At the ML model of a learned potential level, non-crystalline SiAlYOxNy (Si:Al:Y = 55:36:9, O:N = 61:39) shows a density of 3.06 g/cm³.
At the ML model of a learned potential level, non-crystalline Ge31S9Sb21Se39 shows a density of 4.76 g/cm³.
At the ML model of a learned potential level, amorphous Te55Ta45 oxide shows a density of 5.43 g/cm³.
At the ML model of a learned potential level, amorphous Ge21Se57Te22 shows a density of 4.39 g/cm³.
According to an ML model of a learned potential, amorphous Ge26Si4S41Ga29 has a density of 3.74 g/cm³.
At the ML model of a learned potential level, amorphous Si46Y33Al21 oxide shows a density of 3.41 g/cm³.
At the ML model of a learned potential level, non-crystalline Al0.36Si0.36La0.28O1.68 shows a density of 3.78 g/cm³.
According to an ML model of a learned potential, non-crystalline Ga12Se24Si34Te30 has a density of 4.02 g/cm³.
At the ML model of a learned potential level, non-crystalline LaSiScOxNy (La:Si:Sc = 54:37:9, O:N = 86:14) shows a density of 4.99 g/cm³.
According to an ML model of a learned potential, non-crystalline Si0.69La0.31O1.845 has a density of 3.58 g/cm³.
According to an ML model of a learned potential, non-crystalline SiAlYOxNy (Si:Al:Y = 68:27:5, O:N = 80:20) has a density of 2.71 g/cm³.
At the ML model of a learned potential level, non-crystalline As54S21Sb7Te18 shows a density of 4.51 g/cm³.